Machine-learning estimates, not calculations

| Compound | Method | Remark | Result |
|---|---|---|---|
| Pnma BaCu2S2(101) on Pnma PbBr2(001) | surrogate r2SCAN+rVV10 | - | work of interfacial separation 0.48 J m⁻² |
| TiSi2 (021) (Cmcm) grown on wurtzite-derived Zn2PN3 (100) | surrogate r2SCAN+rVV10 | this method failed a lab check: work of separation | work of interfacial separation 1.4 J m⁻² |
| hexagonal Cd (0001) grown on hexagonal LaBr3 (10-10) | surrogate r2SCAN+rVV10 | this method failed a lab check: work of separation | work of interfacial separation 0.28 J m⁻² |
| I-42d ZnCN2(100) on R-3c Ga2O3(10-11) | surrogate r2SCAN+rVV10 | - | work of interfacial separation 1.04 J m⁻² |
| body-centered tetragonal In (101) grown on hexagonal NbN (10-11) | surrogate r2SCAN+rVV10 | - | work of interfacial separation 2.6 J m⁻² |
| hexagonal NdGa2 (10-11) grown on AlB2-type ThNi2 (10-10) | surrogate r2SCAN+rVV10 | - | work of interfacial separation 3.39 J m⁻² |
| cubic MgSe2 (100) grown on cubic CdTe (100) | surrogate r2SCAN+rVV10 | - | work of interfacial separation 0.56 J m⁻² |
| Cr (110)/rutile-structured SiO2 (100) interface | surrogate r2SCAN+rVV10 | this method failed a lab check: a work of adhesion's change between two substrates | work of separation (WoS) 1.06 J m⁻² |
| α-Pt2Si (100) grown on rhombohedral PdCoO2 (01-12) | surrogate r2SCAN+rVV10 | - | work of interfacial separation 2.04 J m⁻² |
| tetragonal Mo5Si3 (100) grown on ε-ZnO2H2 (101) | surrogate r2SCAN+rVV10 | this method failed a lab check: work of separation | work of interfacial separation 1.57 J m⁻² |
| Nb (110)/Sc-terminated ScB2 (0001) interface | surrogate r2SCAN+rVV10 | this method has passed no lab check, and failed one on pairs that react | work of separation (WoS) 3.33 J m⁻² |
| cubic HfN (100) grown on hexagonal SrPd5 (0001) | surrogate r2SCAN+rVV10 | - | work of interfacial separation 3.42 J m⁻² |